A fitted model's guesses for possibly hypothetical materials (not first-principles results):

Calculations on Ca4Y2As12Ir2Ru3Pt (Amm2) with ML-r2SCAN yield a largest principal plasma frequency of 3.75 eV. With ML-r2SCAN, we obtain for MgCdSi2As4 (I-4) a largest energy harvesting figure of merit e_31,f²/ε of 0.13 GPa.